Estimates, from a fitted model

For each compound: ML-estimated hardness H [GPa]; ML-estimated thermal conductivity [W/(m K)]; ML-estimated heat of formation [eV/atom]; ML-estimated Debye temperature [K]; ML-estimated bulk modulus [GPa]
GeAu5, 1.94, 31, 0.03, 139, 131
AgH4ClO2, 0.54, 1.1, -0.85, 230, 26.1
Li4Be3As3BrS12, 2.37, 2.2, -0.83, 308, 33.5
Ta0.87Re0.13, 4.42, 31, -0.13, 276, 222
Ga3PAs2, 7.3, 16, -0.46, 369, 79
ErGe6Pd6, 5.4, 12, -0.58, 285, 136
TmZrTiVW, 4.19, 10, -0.08, 216, 103
SiAu4C4, 4.56, 8, 0.47, 195, 72
GdCrS3 (Pnma), 4.19, 1.9, -1.61, 357, 100
AlP2S6Ag (R3), 2.62, 1.8, -0.57, 250, 33.4
ErMnGa4, 3.92, 19, -0.43, 327, 93